Pd4IrHg (Pmc21) by ML-DFT-r2SCAN => resistivity ρ at 300 K 28.7 μΩ·cm
Ba8AsN2 (C2/m, monoclinic) by ML-DFT-r2SCAN => resistivity ρ at 300 K 99 μΩ·cm
Ce (Fm-3m, cubic) by ML-PBEsol with spin–orbit coupling => resistivity ρ at 300 K 14.4 μΩ·cm
uranium titanium sulfide U2TiS5 (I4mm, tetragonal) by ML-DFT-r2SCAN => resistivity ρ at 300 K 128 μΩ·cm
Dy2MgMn4Al2Co (Pmma, orthorhombic) by ML-DFT-r2SCAN => resistivity ρ at 300 K 104 μΩ·cm
Sr2Ga3 (Immm) by ML-PBEsol with spin–orbit coupling => resistivity ρ at 300 K 48 μΩ·cm
intermetallic BaPt2Sn2 (C2/m, monoclinic) by ML-DFT-r2SCAN => resistivity ρ at 300 K 27.2 μΩ·cm
Ti4NSe5 (C2/m, monoclinic) by ML-DFT-r2SCAN => resistivity ρ at 300 K 128 μΩ·cm
Zr2Ge3Si (P-62m) by ML-DFT-r2SCAN => resistivity ρ at 300 K 24.3 μΩ·cm
intermetallic TbNiAu2 (Cmcm, orthorhombic) by ML-DFT-r2SCAN => resistivity ρ at 300 K 19.5 μΩ·cm
intermetallic ZrAl2 (Fd-3m, cubic) by ML-DFT-PBEsol => resistivity ρ at 300 K 30.4 μΩ·cm
Li2Zn7Os6Pd3Au10 (Fm-3m, cubic) by ML-DFT-r2SCAN => resistivity ρ at 300 K 24.6 μΩ·cm
intermetallic Nb6MoNi (P2_1/c, monoclinic) by ML-DFT-PBEsol => resistivity ρ at 300 K 42.6 μΩ·cm
tungsten molybdenum germanide W7Mo24Ge (Fm-3m, cubic) by ML-DFT-r2SCAN => resistivity ρ at 300 K 15.7 μΩ·cm
Cr (Cccm, orthorhombic) by ML-DFT-r2SCAN => resistivity ρ at 300 K 17.1 μΩ·cm
titanium tantalum germanide Ti4Ta2Ge5 (Ibam, orthorhombic) by ML-DFT-r2SCAN => resistivity ρ at 300 K 104 μΩ·cm